Approximate values from a learned model for known or invented materials

Compound & Symmetry & Method & Plasmonic quality −ε1/ε2 at 633 nm \\
\hline
Au₃PdAg₃Zn₅₃Sr & C2/m & ML-r2SCAN meta-GGA & 0.84 \\